Machine-learning estimates for materials that may not exist

Calculations on the LaGaxY1−xO3 (x = 0.5)/LaAlxSc1−xO3 (x = 0.25) heterojunction, (001) orientation, at the in-plane lattice constant of BaTiO3 with an ML model of a dielectric-dependent hybrid + SOC (remark: this method failed a lab check) yield a conduction band offset of LaAl0.25Sc0.75O3 with respect to LaGa0.5Y0.5O3 of -0.46 eV.

Calculations on the PbSnO3/BaSnxTi1−xO3 (x = 0.5) heterojunction, (001) orientation, at the in-plane lattice constant of LSAT with an ML model of a dielectric-dependent hybrid + SOC (remark: this method failed a lab check) yield a conduction band offset of BaSn0.5Ti0.5O3 with respect to PbSnO3 of 1.09 eV.

With an ML model of a dielectric-dependent hybrid + SOC, we obtain for YInO3/Ba0.5Pb0.5HfO3 on LSAT(001) (remark: this method failed a lab check) a conduction band offset of Ba0.5Pb0.5HfO3 with respect to YInO3 of -0.92 eV.

With an ML model of a dielectric-dependent hybrid + SOC, we obtain for the KxAg1−xNbO3 (x = 0.5)/PbSnxTi1−xO3 (x = 0.5) heterojunction, (001) orientation, at the in-plane lattice constant of NaNbO3 (remark: this method failed a lab check) a conduction band offset of PbSn0.5Ti0.5O3 with respect to K0.5Ag0.5NbO3 of 0.97 eV.

With an ML model of a dielectric-dependent hybrid + SOC, we obtain for the BaxPb1−xTiO3 (x = 0.5)/Y0.5Bi0.5Al0.25Lu0.75O3 heterojunction, (001) orientation, at the in-plane lattice constant of Ba0.5Ca0.5TiO3 (remark: this method failed a lab check) a conduction band offset of Y0.5Bi0.5Al0.25Lu0.75O3 with respect to Ba0.5Pb0.5TiO3 of 1.89 eV.

With an ML model of a dielectric-dependent hybrid + SOC, we obtain for β-Al0.25Ga1.75O3/β-Al2O3 on β-Al1.25Ga0.75O3(−201) (remark: this method failed a lab check) a conduction band offset of β-Al2O3 with respect to β-Al0.25Ga1.75O3 of 1.67 eV.

With an ML model of a dielectric-dependent hybrid + SOC, we obtain for the BaZrxSn1−xO3 (x = 0.5)/BaTiO3 heterojunction, (001) orientation, at the in-plane lattice constant of SrHfO3 (remark: this method failed a lab check) a conduction band offset of BaTiO3 with respect to BaZr0.5Sn0.5O3 of -2.74 eV.

Calculations on β-Al0.25In0.25Ga1.5O3/β-Al0.75Ga1.25O3 on β-Al0.25Ga1.75O3(001) with an ML model of a dielectric-dependent hybrid + SOC (remark: this method failed a lab check) yield a conduction band offset of β-Al0.75Ga1.25O3 with respect to β-Al0.25In0.25Ga1.5O3 of 0.65 eV.

With an ML model of a dielectric-dependent hybrid + SOC, we obtain for the β-(InxGa1−x)2O3 (x = 0.125)/β-(AlxGa1−x)2O3 (x = 0.625) heterojunction, (−201) orientation, at the in-plane lattice constant of β-Ga2O3 (remark: this method failed a lab check) a conduction band offset of β-Al1.25Ga0.75O3 with respect to β-In0.25Ga1.75O3 of 1.06 eV.

Calculations on the β-(AlxGa1−x)2O3 (x = 0.625)/β-AlxIn1−xGaO3 (x = 0.75) heterojunction, (001) orientation, at the in-plane lattice constant of β-Ga2O3 with an ML model of a dielectric-dependent hybrid + SOC (remark: this method failed a lab check) yield a conduction band offset of β-Al0.75In0.25GaO3 with respect to β-Al1.25Ga0.75O3 of -0.66 eV.

Calculations on the LaAlxSc1−xO3 (x = 0.25)/SrSnO3 heterojunction, (001) orientation, at the in-plane lattice constant of KTaO3 with an ML model of a dielectric-dependent hybrid + SOC (remark: this method failed a lab check) yield a conduction band offset of SrSnO3 with respect to LaAl0.25Sc0.75O3 of -2.51 eV.

Calculations on the PbTiO3/K0.5Ag0.5Ta0.75Sb0.25O3 heterojunction, (001) orientation, at the in-plane lattice constant of LaScO3 with an ML model of a dielectric-dependent hybrid + SOC (remark: this method failed a lab check) yield a conduction band offset of K0.5Ag0.5Ta0.75Sb0.25O3 with respect to PbTiO3 of 0.41 eV.